Machine-learning estimates, not calculations

Task: estimate the ML-predicted HSE06 result for Sc substituting for Zr and the W-on-Zr substitution on neighbouring sites in monoclinic ZrO2 in P21/c (remark: shallow levels aren't counted).
Answer: position of the +1/0 level above the VBM 3.16 eV

Task: estimate the ML-HSE06 result for substitutional Al on the Si site with Pt substituting for Si as its nearest neighbour in 4H-SiC in P63mc (remark: shallow levels aren't counted).
Answer: transition level above valence band (+1/0) 0.33 eV